Properties predicted by machine learning for real and hypothetical materials.

When Zr2Ru3Ta (Cmmm) is calculated with ML-DFT (r2SCAN), the cohesive energy is 7.03 eV/atom.
When Rb8Hg9Te15 (Cm, No. 8) is calculated with ML-r2SCAN+rVV10, the cohesive energy is 2.24 eV/atom.
We ran ML-r2SCAN+rVV10 on KTl3Hg8Br16 (P1) and found that its cohesive energy is 2.09 eV/atom.
When Ca2Pt3As (Cmce, No. 64) is calculated with ML-DFT (r2SCAN), the cohesive energy is 4.97 eV/atom.
We ran ML-DFT (r2SCAN) on K3Ag2ScO6 (C2/m) and found that its cohesive energy is 3.91 eV/atom.
We ran ML-DFT (r2SCAN) on Ti9Si9PtRh6Pb2 (Cmcm) and found that its cohesive energy is 5.58 eV/atom.
When Sr5MgAu6 (Immm, No. 71) is calculated with ML-DFT (r2SCAN), the cohesive energy is 3.32 eV/atom.
When BRhPdSn2 (I-4m2) is calculated with ML-DFT (r2SCAN), the cohesive energy is 4.66 eV/atom.
When V5PtZr2 (I4/mmm) is calculated with ML-DFT (r2SCAN), the cohesive energy is 5.34 eV/atom.
When AgSiGeSe3 (P21/m, No. 11) is calculated with ML-r2SCAN+rVV10, the cohesive energy is 3.60 eV/atom.
We ran ML-DFT (r2SCAN) on SrZrZn2 (Fm-3m, No. 225) and found that its cohesive energy is 2.64 eV/atom.
When CsRbBa6Ga4Si4 (R3m, No. 160) is calculated with ML-r2SCAN+rVV10, the cohesive energy is 3.32 eV/atom.
When Al4Ge (Pnnm, No. 58) is calculated with ML-DFT (r2SCAN), the cohesive energy is 3.49 eV/atom.
When Re3Tc3IrOs (Pc, No. 7) is calculated with ML-DFT (r2SCAN), the cohesive energy is 7.24 eV/atom.
We ran ML-DFT (r2SCAN) on Ir4Ga4Si (Pm-3, No. 200) and found that its cohesive energy is 5.47 eV/atom.
When Ca2Mg3S5 (Cmc21) is calculated with ML-DFT (r2SCAN), the cohesive energy is 4.27 eV/atom.